1. a-Al0.7Zr0.19La0.11O1.595: ML-r2SCAN+rVV10 (remark: a learned potential made the glass) formation energy per atom (E_form) -3.38 eV atom⁻¹
2. a-Y0.95Na0.05O1.45: ML-r2SCAN+rVV10 (remark: a learned potential made the glass) formation energy per atom (E_form) -3.72 eV atom⁻¹
3. a-Sn0.47In0.39Ga0.14O1.73: ML-r2SCAN+rVV10 (remark: a learned potential made the glass) formation energy per atom (E_form) -1.79 eV atom⁻¹
4. amorphous silicon boron oxynitride (B/(Si+B) = 0.48, N/(N+O) = 0.1): ML-r2SCAN+rVV10 (remark: a learned potential made the glass) formation energy per atom (E_form) -2.55 eV atom⁻¹
5. W0.79Al0.21 amorphous alloy: ML-DFT (r2SCAN) (remark: a learned potential made the glass) formation energy per atom (E_form) 0.30 eV atom⁻¹
6. amorphous silicon calcium oxynitride (Ca/(Si+Ca) = 0.32, N/(N+O) = 0.34): ML-r2SCAN+rVV10 (remark: a learned potential made the glass) formation energy per atom (E_form) -2.45 eV atom⁻¹
7. a-Hf0.51La0.3Pb0.19O1.66: ML-r2SCAN+rVV10 (remark: a learned potential made the glass) formation energy per atom (E_form) -3.37 eV atom⁻¹
8. a-P0.31W0.26Ge0.22Zr0.21O2.415: ML-r2SCAN+rVV10 (remark: a learned potential made the glass) formation energy per atom (E_form) -2.43 eV atom⁻¹
9. a-Ta0.52Zr0.26Bi0.18Sr0.04O2.13: ML-r2SCAN+rVV10 (remark: a learned potential made the glass) formation energy per atom (E_form) -2.98 eV atom⁻¹
10. a-Ti0.57Ba0.3Mg0.13O1.57: ML-r2SCAN+rVV10 (remark: a learned potential made the glass) formation energy per atom (E_form) -3.32 eV atom⁻¹
11. amorphous Sb28P22Te50: ML-r2SCAN+rVV10 (remark: a learned potential made the glass) formation energy per atom (E_form) 0.07 eV atom⁻¹
12. Mo0.88Cu0.09Si0.03 amorphous alloy: ML-DFT (r2SCAN) (remark: a learned potential made the glass) formation energy per atom (E_form) 0.31 eV atom⁻¹
13. amorphous Sb48Ge15Te37: ML-r2SCAN+rVV10 (remark: a learned potential made the glass) formation energy per atom (E_form) 0.08 eV atom⁻¹
14. amorphous Cu53Al21Ge18Ca8 oxide: ML-r2SCAN+rVV10 (remark: a learned potential made the glass) formation energy per atom (E_form) -1.97 eV atom⁻¹
15. a-Co0.44Nb0.1B0.24P0.22: ML-DFT (r2SCAN) (remark: a learned potential made the glass) formation energy per atom (E_form) -0.25 eV atom⁻¹
16. a-Ge0.36Te0.27Se0.37: ML-r2SCAN+rVV10 (remark: a learned potential made the glass) formation energy per atom (E_form) -0.08 eV atom⁻¹
17. a-Ta0.49Ga0.35La0.16O1.99: ML-r2SCAN+rVV10 (remark: a learned potential made the glass) formation energy per atom (E_form) -2.85 eV atom⁻¹
18. amorphous Se54Co25Zr21: ML-DFT (r2SCAN) (remark: a learned potential made the glass) formation energy per atom (E_form) -0.77 eV atom⁻¹
19. a-Sn0.08Ge0.32Sb0.12Te0.48: ML-r2SCAN+rVV10 (remark: a learned potential made the glass) formation energy per atom (E_form) 0.04 eV atom⁻¹
20. a-Hf0.71Al0.23Nb0.04Zr0.02O1.905: ML-r2SCAN+rVV10 (remark: a learned potential made the glass) formation energy per atom (E_form) -3.59 eV atom⁻¹
21. a-Zr0.46Se0.04S0.5: ML-r2SCAN+rVV10 (remark: a learned potential made the glass) formation energy per atom (E_form) -1.55 eV atom⁻¹
22. Co0.59Li0.35Cr0.06 amorphous alloy: ML-DFT (r2SCAN) (remark: a learned potential made the glass) formation energy per atom (E_form) 0.16 eV atom⁻¹
23. amorphous silicon zirconium oxynitride (Zr/(Si+Zr) = 0.19, N/(N+O) = 0.72): ML-r2SCAN+rVV10 (remark: a learned potential made the glass) formation energy per atom (E_form) -1.66 eV atom⁻¹
24. a-In0.55Sn0.28Ga0.17O1.64: ML-r2SCAN+rVV10 (remark: a learned potential made the glass) formation energy per atom (E_form) -1.81 eV atom⁻¹